According to ML-r2SCAN with HSE06 band edges, Cl on O's site in ScVO4 in Cmcm (remark: further charges may be stable) has an E(+1/0) - E_VBM of 3.18 eV.
At the ML-DD-RSH-CAM level, sulfur-site fluorine (FS) in zinc gallium sulfide in P4 (remark: further charges may be stable) shows an E(+1/0) - E_VBM of 2.72 eV.
According to ML-hybrid DFT (HSE06), indium-site germanium (GeIn) in In3Ru in P42/mnm (remark: further charges may be stable) has an E(+1/0) - E_VBM of 0.52 eV.
According to ML-r2SCAN with HSE06 band edges, tin-site tellurium (TeSn) in dicalcium stannate in Cmce (remark: further charges may be stable) has an E(+1/0) - E_VBM of 3.03 eV.
At the ML-hybrid DFT (HSE06) level, phosphorus-site oxygen (OP) in Na3BP2 in P21/c (remark: further charges may be stable) shows an E(+1/0) - E_VBM of 1.88 eV.
According to ML-hybrid DFT (HSE06), oxygen-site fluorine (FO) in strontium yttrate in Cmcm (remark: further charges may be stable) has an E(+1/0) - E_VBM of 4.72 eV.
At the ML-r2SCAN with HSE06 band edges level, a silicon self-interstitial (Si_i) in Ta2AgKSi4O14 in Cmm2 (remark: further charges may be stable) shows an E(+1/0) - E_VBM of 3.55 eV.
At the ML-hybrid DFT (HSE06) level, P on Ge's site in Ge in Fd-3m (remark: further charges may be stable) shows an E(+1/0) - E_VBM of 0.89 eV.
At the ML-r2SCAN+rVV10 with HSE06 band edges level, F on Te's site in BaYCuTe3 in Cmcm (remark: further charges may be stable) shows an E(+1/0) - E_VBM of 1.13 eV.
At the ML-hybrid DFT (HSE06) level, an arsenic vacancy (VAs) in ordered In0.2Al0.8As in I-4 (remark: further charges may be stable) shows an E(+1/0) - E_VBM of 1.18 eV.
At the ML-hybrid DFT (HSE06) level, zirconium-site gold (AuZr) in ScZr4LuO11 in I222 (remark: further charges may be stable) shows an E(+1/0) - E_VBM of 1.25 eV.
At the ML-r2SCAN with HSE06 band edges level, a phosphorus vacancy (VP) in ordered CdGeAs0.5P1.5 in C2 (remark: further charges may be stable) shows an E(+1/0) - E_VBM of 0.41 eV.
According to ML-r2SCAN with HSE06 band edges, Sr on Ti's site in Sr3TiO5 in P4/ncc (remark: further charges may be stable) has an E(+1/0) - E_VBM of 0.86 eV.
According to ML-r2SCAN+rVV10 with HSE06 band edges, lanthanum-site zirconium (ZrLa) in LaSrAsSe in R3m (remark: further charges may be stable) has an E(+1/0) - E_VBM of 1.30 eV.
According to ML-DD-RSH-CAM, a selenium vacancy (VSe) in Al2Mg3Se6 in R-3m (remark: further charges may be stable) has an E(+1/0) - E_VBM of 1.71 eV.
At the ML-hybrid DFT (HSE06) level, Sn on In's site in HgIn4As4Se in R3m (remark: further charges may be stable) shows an E(+1/0) - E_VBM of 0.28 eV.
At the ML-hybrid DFT (HSE06) level, a nickel vacancy (VNi) in ZnNiP2O7 in P-1 (remark: further charges may be stable) shows an E(+1/0) - E_VBM of 0.35 eV.
At the ML-r2SCAN+rVV10 with HSE06 band edges level, a tellurium vacancy (VTe) in Ge2As2Te5 in P-3m1 (remark: further charges may be stable) shows an E(+1/0) - E_VBM of 0.26 eV.
According to ML-r2SCAN with HSE06 band edges, an oxygen vacancy (VO) in WScGdO6 in Pna21 (remark: further charges may be stable) has an E(+1/0) - E_VBM of 4.06 eV.
At the ML-r2SCAN with HSE06 band edges level, oxygen-site chlorine (ClO) in ordered Mg0.2Zn0.8O in P3m1 (remark: further charges may be stable) shows an E(+1/0) - E_VBM of 2.67 eV.
At the ML-hybrid DFT (HSE06) level, antisite platinum on the tin sublattice (PtSn) in SnPt3O8 in P321 (remark: further charges may be stable) shows an E(+1/0) - E_VBM of 0.05 eV.
At the ML-hybrid DFT (HSE06) level, Se on O's site in Na4GeO4 in P-1 (remark: further charges may be stable) shows an E(+1/0) - E_VBM of 1.22 eV.
At the ML-hybrid DFT (HSE06) level, oxygen-site nitrogen (NO) in strontium zincate in Pna21 (remark: further charges may be stable) shows an E(+1/0) - E_VBM of 0.78 eV.
At the ML-r2SCAN with HSE06 band edges level, germanium-site cobalt (CoGe) in Ca3GeO in Pm-3m (remark: further charges may be stable) shows an E(+1/0) - E_VBM of 0.01 eV.